Estimated by a model fitted to DFT

Within surrogate r2SCAN+rVV10, Ag(001) on SnO2-ended BaSnO3(001) (cubic perovskite structure) (remark: this method failed a lab check: a work of adhesion's change between two substrates) is found to have a work of separation (WoS) of 1.28 J m⁻².
Within surrogate r2SCAN+rVV10, LaRh (001) on a hexagonal NbN (101̄2) substrate is found to have a work of interfacial separation of 3.75 J m⁻².
LaMg₃ (111) on a hexagonal MoTe₂ (0001) substrate was studied in surrogate r2SCAN+rVV10 (remark: this method failed a lab check: work of separation), where its work of interfacial separation equals 0.91 J m⁻².
CdSnAs₂ (100) on a cubic CdS (110) substrate was studied in surrogate r2SCAN+rVV10, where its work of interfacial separation equals 0.48 J m⁻².
Within surrogate r2SCAN+rVV10, LaNi₂ (111) on a Mo (111) substrate is found to have a work of interfacial separation of 3.04 J m⁻².
Within surrogate r2SCAN+rVV10, I4/mmm TaNi2(112) on Cmcm Pd3S(110) is found to have a work of interfacial separation of 4.42 J m⁻².
Within surrogate r2SCAN+rVV10, IrGe₄ (0001) on an YB₁₂ (111) substrate is found to have a work of interfacial separation of 2.97 J m⁻².
Within surrogate r2SCAN+rVV10, I4/mcm CuAl2(101) on P63/mcm Hf5Si3(10-11) is found to have a work of interfacial separation of 3.62 J m⁻².
Within surrogate r2SCAN+rVV10, TiB₂ (0001) on a Ge (111) substrate (remark: this method failed a lab check: work of separation) is found to have a work of interfacial separation of 3.49 J m⁻².
ScB₁₂ (100) on a GeSe (001) substrate was studied in surrogate r2SCAN+rVV10 (remark: this method failed a lab check: work of separation), where its work of interfacial separation equals 1.24 J m⁻².
LaYO₃ (100) on a rhombohedral GeTe (112̄0) substrate was studied in surrogate r2SCAN+rVV10, where its work of interfacial separation equals 1.11 J m⁻².
the ZrC (110)/Hf (0001) interface was studied in surrogate r2SCAN+rVV10 (remark: this method has passed no lab check, and failed one on pairs that react), where its work of separation (WoS) equals 4.55 J m⁻².